The numbers that follow are not calculations or measurements: all are machine-learned estimates of what the specified method would give. Some random noise has been added.

In surrogate HSE06, the binding energy (neutral pair from neutral constituents, energy cost of separating the pair) associated with a nearest-neighbor Li_i–Fe_i pair in α-SnO (P4/nmm) is 0.2 eV.
Entry for the complex formed by a H atom occupying an O lattice site and H at an interstitial site in anatase (TiO2): surrogate HSE06 binding energy (positive if they attract) (between neutral defects) = 1.7 eV.
Modelling the (H_i–Na_i) defect complex in cuprite Cu2O with surrogate HSE06, one finds that the E_bind for neutral pair from neutral constituents (positive if bound) is 1.61 eV.
Entry for F on C's site next to interstitial Cu in C (Fd-3m): surrogate HSE06 binding energy (positive if they attract) (between neutral defects) = 6.65 eV.
Within the surrogate HSE06 approximation, the binding energy E_b (neutral pair from neutral constituents, positive = bound) for a selenium-for-oxygen substitution next to a nickel-for-aluminum substitution (Se_O–Ni_Al) in alpha-Al2O3 takes the value about 1.9 eV.
With surrogate HSE06, the pair binding energy (neutral defects, energy cost of separating the pair) for the Au interstitial adjacent to the Ti vacancy in antiferrodistortive SrTiO3 is about 5.54 eV.
Note that the surrogate HSE06 binding energy (positive if they attract) (between neutral defects) for P on Hf's site next to interstitial Zr in HfSiO4 (I41/amd) is about 6.5 eV.
The surrogate HSE06 value of the binding energy (positive if they attract) (between neutral defects) for interstitial Cl next to interstitial Cu in 2H-MoS2 (P63/mmc) is 1.24 eV.
